Rough figures, taken from calculations and perturbed at random

monoclinic HfO2, Si on the Hf sublattice immediately neighbouring interstitial N
functional: approximate HSE06
thermodynamic +5/+3 level above the valence band: 0.33 eV

α-quartz SiO2 (P3221), complex of gallium at a silicon site and a copper atom at an interstitial site
functional: approximate HSE06
ε(+1/0) above the valence band maximum: 2.41 eV

wurtzite GaN, As_N-In_Ga pair
functional: approximate HSE06
energy of the +1/0 transition above the valence band top: 0.3 eV

α-Al2O3, nearest-neighbor pair of Ga in place of one Al atom and a C_O substitution
functional: approximate HSE06
remark: C_O–Ga_Al(+6) may not be converged; C_O–Ga_Al(+4) may not be converged
E(+6/+4) − E_VBM: 0.72 eV

beta-Ga2O3 (C2/m), Li_Ga-N_O complex
functional: approximate HSE06
transition level above valence band (+1/0): 2.73 eV

3C-SiC, H_i interstitial beside P in place of one Si atom
functional: approximate HSE06
+2/0 charge-state transition energy above the VBM: 1.25 eV

bulk hexagonal BN, first-neighbour pair formed by C on the N sublattice and a single Si atom replacing B
functional: approximate HSE06
remark: C_N–Si_B(-2) may not be converged
transition level above valence band (0/-2): 4.7 eV

wurtzite AlN, nitrogen atom at an interstitial site
functional: approximate HSE06
transition level for +2/+1 relative to the VBM: 0.24 eV

diamond cubic Si, Ge_Si-Cu_i complex
functional: approximate HSE06
location of ε(+1/0) above the valence band edge: 1.1 eV

HfZrO4 (Pc), Si atom occupying a Hf site, an ordered alloy
functional: approximate HSE06
location of ε(0/-1) above the valence band edge: 5.38 eV

hafnon, HfSiO4, Ti-on-Hf substitution with substitutional Si on the Hf site as its nearest neighbour
functional: approximate HSE06
remark: the host may rearrange around Si_Hf–Ti_Hf(+2)
+2/+1 thermodynamic level (from VBM): 0.64 eV